AgNbO3/KTaO3 on BaSn0.25Ti0.75O3(001); an ML model of a dielectric-dependent hybrid + SOC (remark: this method failed a lab check); CBO (KTaO3 − AgNbO3) 0.66 eV
β-Al1.5In0.5O3/β-AlGaO3 on β-Al0.25Ga1.75O3(010); an ML model of a dielectric-dependent hybrid + SOC (remark: this method failed a lab check); CBO (β-AlGaO3 − β-Al1.5In0.5O3) 0.32 eV
β-Al0.5In0.25Ga1.25O3/β-Al1.5In0.5O3 on β-Al1.25In0.5Ga0.25O3(−201); an ML model of a dielectric-dependent hybrid + SOC (remark: this method failed a lab check); CBO (β-Al1.5In0.5O3 − β-Al0.5In0.25Ga1.25O3) 0.74 eV
junction between β-Ga1.25Al0.75O3 and β-Al1.25In0.25Ga0.5O3 grown on β-Al0.25Ga1.75O3(001); an ML model of a dielectric-dependent hybrid + SOC (remark: this method failed a lab check); CBO (β-Al1.25In0.25Ga0.5O3 − β-Al0.75Ga1.25O3) 0.01 eV
junction between LaAlO3 and Y0.5La0.5AlO3 grown on CaZr0.5Ti0.5O3(001); an ML model of a dielectric-dependent hybrid + SOC (remark: this method failed a lab check); CBO (La0.5Y0.5AlO3 − LaAlO3) 1.06 eV
junction between β-Ga1.25Al0.75O3 and β-Al0.25In0.25Ga1.5O3 grown on β-Al0.75Ga1.25O3(001); an ML model of a dielectric-dependent hybrid + SOC (remark: this method failed a lab check); CBO (β-Al0.25In0.25Ga1.5O3 − β-Al0.75Ga1.25O3) -0.71 eV
junction between CaHfO3 and CaSn0.5Hf0.5O3 grown on K0.5Ag0.5TaO3(001); an ML model of a dielectric-dependent hybrid + SOC (remark: this method failed a lab check); CBO (CaHf0.5Sn0.5O3 − CaHfO3) -0.10 eV
junction between Na0.5K0.5NbO3 and CaZrO3 grown on LaScO3(001); an ML model of a dielectric-dependent hybrid + SOC (remark: this method failed a lab check); CBO (CaZrO3 − K0.5Na0.5NbO3) 2.61 eV
junction between LaSc0.25Al0.75O3 and KTaO3 grown on SrTi0.25Ge0.75O3(001); an ML model of a dielectric-dependent hybrid + SOC (remark: this method failed a lab check); CBO (KTaO3 − LaAl0.75Sc0.25O3) -2.43 eV
junction between Ag0.5Na0.5NbO3 and PbTi0.5Hf0.5O3 grown on SrSnO3(001); an ML model of a dielectric-dependent hybrid + SOC (remark: this method failed a lab check); CBO (PbHf0.5Ti0.5O3 − Na0.5Ag0.5NbO3) 0.93 eV
junction between Ca0.5Sr0.5HfO3 and KNbO3 grown on SrTiO3(001); an ML model of a dielectric-dependent hybrid + SOC (remark: this method failed a lab check); CBO (KNbO3 − Sr0.5Ca0.5HfO3) -3.24 eV
junction between β-Al0.25In0.25Ga1.5O3 and β-Ga1.5Al0.5O3 grown on β-Al0.75In0.25GaO3(001); an ML model of a dielectric-dependent hybrid + SOC (remark: this method failed a lab check); CBO (β-Al0.5Ga1.5O3 − β-Al0.25In0.25Ga1.5O3) 0.37 eV
junction between Ba0.5Sr0.5Zr0.5Sn0.5O3 and Ba0.5Pb0.5Zr0.5Hf0.5O3 grown on Ba0.5Pb0.5Zr0.5Hf0.5O3(001); an ML model of a dielectric-dependent hybrid + SOC (remark: this method failed a lab check); CBO (Ba0.5Pb0.5Zr0.5Hf0.5O3 − Ba0.5Sr0.5Zr0.5Sn0.5O3) -1.09 eV
Ba0.5Pb0.5Hf0.5Ti0.5O3/BaHf0.5Sn0.5O3 on LaInO3(001); an ML model of a dielectric-dependent hybrid + SOC (remark: this method failed a lab check); CBO (BaHf0.5Sn0.5O3 − Ba0.5Pb0.5Hf0.5Ti0.5O3) 2.21 eV
junction between β-Ga1.5In0.5O3 and β-Ga1.5Al0.5O3 grown on β-Al0.75Ga1.25O3(−201); an ML model of a dielectric-dependent hybrid + SOC (remark: this method failed a lab check); CBO (β-Al0.5Ga1.5O3 − β-In0.5Ga1.5O3) 0.62 eV
β-Al1.25In0.5Ga0.25O3/β-Al1.5Ga0.5O3 on β-Al1.25In0.25Ga0.5O3(010); an ML model of a dielectric-dependent hybrid + SOC (remark: this method failed a lab check); CBO (β-Al1.5Ga0.5O3 − β-Al1.25In0.5Ga0.25O3) 1.17 eV
junction between PbTi0.25Hf0.75O3 and Na0.5K0.5SbO3 grown on Ba0.5Pb0.5TiO3(001); an ML model of a dielectric-dependent hybrid + SOC (remark: this method failed a lab check); CBO (K0.5Na0.5SbO3 − PbHf0.75Ti0.25O3) -2.52 eV
junction between AgTaO3 and Pb0.5Sr0.5HfO3 grown on BaZrO3(001); an ML model of a dielectric-dependent hybrid + SOC (remark: this method failed a lab check); CBO (Sr0.5Pb0.5HfO3 − AgTaO3) 1.39 eV
AgTa0.75Nb0.25O3/BaTiO3 on LaGa0.25Sc0.75O3(001); an ML model of a dielectric-dependent hybrid + SOC (remark: this method failed a lab check); CBO (BaTiO3 − AgTa0.75Nb0.25O3) -0.03 eV
junction between β-Al0.5In0.25Ga1.25O3 and β-In0.5Al0.5GaO3 grown on β-Al2O3(010); an ML model of a dielectric-dependent hybrid + SOC (remark: this method failed a lab check); CBO (β-Al0.5In0.5GaO3 − β-Al0.5In0.25Ga1.25O3) -0.39 eV
junction between KNbO3 and Y0.5Bi0.5Sc0.75Lu0.25O3 grown on LaInO3(001); an ML model of a dielectric-dependent hybrid + SOC (remark: this method failed a lab check); CBO (Y0.5Bi0.5Sc0.75Lu0.25O3 − KNbO3) 1.93 eV
junction between YInO3 and SrSnO3 grown on GdScO3(001); an ML model of a dielectric-dependent hybrid + SOC (remark: this method failed a lab check); CBO (SrSnO3 − YInO3) -1.29 eV
junction between KSb0.5Nb0.5O3 and PbTi0.5Sn0.5O3 grown on SrHfO3(001); an ML model of a dielectric-dependent hybrid + SOC (remark: this method failed a lab check); CBO (PbSn0.5Ti0.5O3 − KNb0.5Sb0.5O3) 0.05 eV
junction between KTaO3 and Pb0.5Ba0.5SnO3 grown on SrTiO3(001); an ML model of a dielectric-dependent hybrid + SOC (remark: this method failed a lab check); CBO (Ba0.5Pb0.5SnO3 − KTaO3) -0.19 eV